Surrogate-model predictions

[estimated r2SCAN+rVV10] RbTbS₂(101̄4)/CaCrO₄(101): ideal work of separation (W_sep) = 0.6 J m⁻²
[estimated r2SCAN+rVV10] SrHfO₃(010)/LiZnP(110): ideal work of separation (W_sep) = 1.1 J m⁻²
[estimated r2SCAN+rVV10] Ir₂P(100)/NbIr(110): ideal work of separation (W_sep) = 7.6 J m⁻²
[estimated r2SCAN+rVV10] RbGeI₃(100)/ZnIn₂Se₄(100): ideal work of separation (W_sep) = 0.6 J m⁻²
[estimated r2SCAN+rVV10] Cu₃Sn(021)/LaGa₂(0001): ideal work of separation (W_sep) = 2.4 J m⁻²
[estimated r2SCAN+rVV10] Pnma Ru2Si(001) on Pmc21 AlGaN2(100) [wurtzite (11-20)] (remark: this method failed a lab check: work of separation): ideal work of separation (W_sep) = 2.1 J m⁻²
[estimated r2SCAN+rVV10] V₃B₄(001)/HoRh(100): ideal work of separation (W_sep) = 4.6 J m⁻²
[estimated r2SCAN+rVV10] Al(001) on LiGaO2(100) (β-NaFeO2 structure) (remark: this method failed a lab check: a work of adhesion's change between two substrates): separation work = 2 J m⁻²
[estimated r2SCAN+rVV10] P63/mmc Zn(0001) on R-3m RbSmO2(10-11) (remark: this method failed a lab check: work of separation): ideal work of separation (W_sep) = 0.5 J m⁻²
[estimated r2SCAN+rVV10] C2/c ZnSiO3(010) on I4/mmm OsAl2(101): ideal work of separation (W_sep) = 1.7 J m⁻²
[estimated r2SCAN+rVV10] Fd-3m ZnGa2O4(100) on Fm-3m LiI(110): ideal work of separation (W_sep) = 1 J m⁻²
[estimated r2SCAN+rVV10] RhTe(101̄0)/TiSi₂(001) [Fddd]: ideal work of separation (W_sep) = 2.1 J m⁻²
[estimated r2SCAN+rVV10] Ni₃N(0001)/Nb(110): ideal work of separation (W_sep) = 5.4 J m⁻²
[estimated r2SCAN+rVV10] Nb₃Si(100)/Mo₃Te₄(101̄1): ideal work of separation (W_sep) = 2.1 J m⁻²
[estimated r2SCAN+rVV10] TiAl(101) on a W-terminated tungsten carbide-structured WC(0001) substrate (remark: this method has passed no lab check, and failed one on pairs that react): separation work = 4.6 J m⁻²
[estimated r2SCAN+rVV10] Cs(100)/MoSi₂(001): ideal work of separation (W_sep) = 0.8 J m⁻²